Surrogate-model predictions

Task: estimate the surrogate HSE06 result for one Cl atom in place of a host Se atom in the first coordination shell of C on the Zn sublattice in zinc-blende ZnSe (remark: shallow levels aren't counted).
Answer: energy of the +1/-1 transition above the valence band top 1.78 eV

Task: estimate the ML-estimated HSE06 result for a missing W atom beside a Cl_S substitution in 2H-WS2 (remark: shallow levels aren't counted).
Answer: E(-1/-2) − E_VBM 0.95 eV

Task: estimate the ML-predicted HSE06 result for substitutional Cl on the N site immediately neighbouring a single K interstitial in wurtzite AlN (space group P63mc) (remark: shallow levels aren't counted).
Answer: +3/+1 charge-state transition energy above the VBM 3.86 eV

Task: estimate the ML-estimated HSE06 result for Ag on the C site next to interstitial Be in 4H-SiC (remark: shallow levels aren't counted).
Answer: E(+2/+1) − E_VBM 0.33 eV